Estimates from a network trained on simulations for known or invented materials

At the ML-r²SCAN level, Sr3AlN3 [No. 176] shows a frequency of the uppermost LO branch as q → 0 of 728 cm-1.
At the ML-r²SCAN level, beryllium silicon nitride [No. 115] shows a frequency of the uppermost LO branch as q → 0 of 1074 cm-1.
At the ML-r²SCAN level, Ba2GaCl7 [No. 15] shows a frequency of the uppermost LO branch as q → 0 of 372 cm-1.
According to ML-r²SCAN+U, AgHgYF6 [Cc] has a frequency of the uppermost LO branch as q → 0 of 479 cm-1.
According to ML-r²SCAN+U, ordered ZnMo0.5W0.5F6 [No. 148] has a frequency of the uppermost LO branch as q → 0 of 649 cm-1.
According to ML-r²SCAN, Cs2Bi2Ga2O7 [No. 164] has a frequency of the uppermost LO branch as q → 0 of 841 cm-1.
According to ML-r²SCAN+U, La3VO7 [P212121] has a frequency of the uppermost LO branch as q → 0 of 848 cm-1.
At the ML-r²SCAN level, Li2SrSiS4 [No. 121] shows a frequency of the uppermost LO branch as q → 0 of 567 cm-1.
At the ML-r²SCAN level, Pb3ZrHf2O9 [No. 8] shows a frequency of the uppermost LO branch as q → 0 of 770 cm-1.
According to ML-r²SCAN, Li2B3O4N [No. 119] has a frequency of the uppermost LO branch as q → 0 of 1325 cm-1.
At the ML-r²SCAN level, BaGeF [R-3m] shows a frequency of the uppermost LO branch as q → 0 of 305 cm-1.
At the ML-r²SCAN+U level, Fr3K3Cr2F12 [No. 225] shows a frequency of the uppermost LO branch as q → 0 of 564 cm-1.
At the ML-r²SCAN level, ordered AgBiTe0.5S1.5 [No. 5] shows a frequency of the uppermost LO branch as q → 0 of 277 cm-1.
At the ML-r²SCAN level, KCrCoSe3S3 [No. 11] shows a frequency of the uppermost LO branch as q → 0 of 432 cm-1.
At the ML-r²SCAN level, silver tetrafluoroborate [No. 62] shows a frequency of the uppermost LO branch as q → 0 of 1182 cm-1.
According to ML-r²SCAN, Sr3Ga3SbSi2O14 [No. 14] has a frequency of the uppermost LO branch as q → 0 of 1033 cm-1.